Estimated by a model fitted to DFT

Task: estimate the surrogate r2SCAN+rVV10 result for Fm-3m Pt(100) on Fm-3m Co2MnSn(110).
Answer: work of separation 4.5 J m-2

Task: estimate the surrogate r2SCAN+rVV10 result for AlB2-type YbSi2(10-11) on a tetragonal Pd4Se(110) substrate.
Answer: work of separation 3.66 J m-2

Task: estimate the surrogate r2SCAN+rVV10 result for hexagonal VP(10-10) on a rhombohedral Ba2BiSbO6(01-12) substrate (remark: this method failed a lab check: work of separation).
Answer: work of separation 1.12 J m-2

Task: estimate the surrogate r2SCAN+rVV10 result for C15 LuIr2(100) on a tetragonal CuAu(001) substrate.
Answer: work of separation 3.98 J m-2

Q: What does surrogate r2SCAN+rVV10 give for hexagonal Ru7B3(0001) on a rhombohedral YOF(0001) substrate (remark: this method failed a lab check: work of separation)?
A: The work of separation is 1.01 J m-2.

Task: estimate the surrogate r2SCAN+rVV10 result for Pm-3m TmMg(100) on P63/mmc Mg(10-10).
Answer: work of separation 1.72 J m-2

Task: estimate the surrogate r2SCAN+rVV10 result for hexagonal Mg(10-10) on a rhombohedral Ga2O3(10-11) substrate (remark: this method failed a lab check: work of separation).
Answer: work of separation 2.43 J m-2

Task: estimate the surrogate r2SCAN+rVV10 result for hexagonal Zr(10-11) on a tetragonal Cu2CdSiTe4(001) substrate (remark: this method failed a lab check: work of separation).
Answer: work of separation 2.35 J m-2

Q: What does surrogate r2SCAN+rVV10 give for α-V3S(101) on a rhombohedral ZnPtF6(01-12) substrate (remark: this method failed a lab check: work of separation)?
A: The work of separation is 3.44 J m-2.

Q: What does surrogate r2SCAN+rVV10 give for 1T-PtTe2(0001) on a tetragonal Fe2B(101) substrate?
A: The work of separation is 1.51 J m-2.

Task: estimate the surrogate r2SCAN+rVV10 result for B1 KI(100) on an orthorhombic Sb2S3(100) substrate.
Answer: work of separation 0.21 J m-2

Task: estimate the surrogate r2SCAN+rVV10 result for orthorhombic W2C(010) on an orthorhombic TiSi(210) substrate.
Answer: work of separation 4.3 J m-2

Task: estimate the surrogate r2SCAN+rVV10 result for rhombohedral Bi(0001) on a trigonal BeF2(10-10) substrate (remark: this method failed a lab check: work of separation).
Answer: work of separation 0.32 J m-2

Task: estimate the surrogate r2SCAN+rVV10 result for tetragonal MnAl(001) on an orthorhombic PdGe(011) substrate.
Answer: work of separation 2.73 J m-2

Task: estimate the surrogate r2SCAN+rVV10 result for hexagonal Tc(0001) on a hexagonal La(0001) substrate.
Answer: work of separation 3.24 J m-2

Task: estimate the surrogate r2SCAN+rVV10 result for Fm-3m HgF2(110) on P42/mnm MnF2(110).
Answer: work of separation 0.83 J m-2

Task: estimate the surrogate r2SCAN+rVV10 result for α-Pt2Si(100) on an orthorhombic SiSe2(100) substrate (remark: this method failed a lab check: work of separation).
Answer: work of separation 0.42 J m-2

Q: What does surrogate r2SCAN+rVV10 give for P63/mcm Sc5Ge3(0001) on Fd-3m LaNi2(111)?
A: The work of separation is 2.54 J m-2.

Task: estimate the surrogate r2SCAN+rVV10 result for AgMg(110) on Sc-terminated aluminium diboride-type ScB2(0001) (remark: this method has passed no lab check, and failed one on pairs that react).
Answer: work of separation 2.29 J m-2

Q: What does surrogate r2SCAN+rVV10 give for orthorhombic FeAl6(111) on a tetragonal W5Si3(110) substrate?
A: The work of separation is 3.58 J m-2.

Q: What does surrogate r2SCAN+rVV10 give for orthorhombic Pd3Te2(021) on a L12 VRh3(110) substrate?
A: The work of separation is 3.46 J m-2.

Q: What does surrogate r2SCAN+rVV10 give for V(110) on In2O3(01−12) (corundum type) (remark: this method failed a lab check: a work of adhesion's change between two substrates)?
A: The work of separation is 4.11 J m-2.

Q: What does surrogate r2SCAN+rVV10 give for orthorhombic MoP2(111) on a hexagonal Re(10-10) substrate?
A: The work of separation is 4.06 J m-2.

Task: estimate the surrogate r2SCAN+rVV10 result for P-3m1 Sc2C(0001) on I41/amd Sn(110).
Answer: work of separation 2.49 J m-2

Q: What does surrogate r2SCAN+rVV10 give for tetragonal Ba2Nb5O9(001) on a perovskite PrScO3(101) substrate (remark: this method failed a lab check: work of separation)?
A: The work of separation is 1.95 J m-2.

Q: What does surrogate r2SCAN+rVV10 give for orthorhombic CaAg(001) on a cubic BaSnO3(110) substrate (remark: this method failed a lab check: work of separation)?
A: The work of separation is 2.15 J m-2.

Task: estimate the surrogate r2SCAN+rVV10 result for NaCl-type LaBi(100) on a cubic ThN(100) substrate.
Answer: work of separation 1.18 J m-2

Q: What does surrogate r2SCAN+rVV10 give for CsCl-type YbIn(100) on a cubic Laves phase ScNi2(100) substrate?
A: The work of separation is 2.76 J m-2.

Q: What does surrogate r2SCAN+rVV10 give for tetragonal Nb3Si2(110) on an orthorhombic Sr2Ge(100) substrate (remark: this method failed a lab check: work of separation)?
A: The work of separation is 1.79 J m-2.

Task: estimate the surrogate r2SCAN+rVV10 result for Rh(001) on TiO2-ended BaTiO3(001) (cubic perovskite structure) (remark: this method failed a lab check: a work of adhesion's change between two substrates).
Answer: work of separation 1.87 J m-2

Q: What does surrogate r2SCAN+rVV10 give for cubic Co2MnSi(111) on a rhombohedral Sb(0001) substrate?
A: The work of separation is 2.36 J m-2.

Task: estimate the surrogate r2SCAN+rVV10 result for I-42m Ag2ZnSnS4(110) on Fm-3m RbF(100).
Answer: work of separation 0.28 J m-2